- triclinic MgNiO₈Pd₃ [P1̄, No. 2]: ML-r²SCAN+rVV10 effective mass (holes) 3.7 m_0
- monoclinic CuMgO₃Zn [Pm, No. 6]: ML-DFT (r2SCAN) effective mass (holes) 2.25 m_0
- monoclinic Br₄PbSr [C2/m, No. 12]: ML-r²SCAN+rVV10 effective mass (holes) 1.28 m_0
- monoclinic K₂Na₂Nd₄O₁₃Ta₂ [C2/c, No. 15]: ML-DFT (r2SCAN) effective mass (holes) 6.2 m_0
- triclinic AuCaO₂ [P1̄, No. 2]: ML-DFT (r2SCAN) effective mass (holes) 1.43 m_0
- hexagonal AlCd₁₅F₄₆Hg₆Li [P6₃22, No. 182]: ML-r²SCAN+rVV10 effective mass (holes) 8.3 m_0
- triclinic C₁₃F₂K₉NO [P1̄, No. 2]: ML-r²SCAN+rVV10 effective mass (holes) 8.5 m_0
- orthorhombic KH₄B₅C₂O₈ [Pma2, No. 28]: ML-DFT (r2SCAN) effective mass (holes) 3.8 m_0
- double perovskite Ca₂O₆SbSc: ML-DFT (r2SCAN) effective mass (holes) 3.9 m_0
- Ti2PbSeO8 [R3]: ML-r²SCAN+rVV10 effective mass (holes) 1.95 m_0
- monoclinic Cr₄F₁₁MoTl₂ [Pm, No. 6]: ML-r²SCAN+U effective mass (holes) 10.2 m_0
- monoclinic O₄SbTa [C2/c, No. 15]: ML-DFT (r2SCAN) effective mass (holes) 1.22 m_0
- Ge6H11Cl13N2Mn6 [C2]: ML-r²SCAN+rVV10 effective mass (holes) 8.2 m_0
- monoclinic C₆H₁₆SN [P2₁, No. 4]: ML-r²SCAN+rVV10 effective mass (holes) 9.5 m_0
- Ba2Ge3O8 [C2/m]: an ML model of a calculation of effective masses (r²SCAN on HSE06's structure, without spin-orbit coupling) average hole effective mass 2.93 m_0
- monoclinic C₈H₁₄N₂O₇S₂ [P2/c, No. 13]: ML-r²SCAN+rVV10 effective mass (holes) 11.9 m_0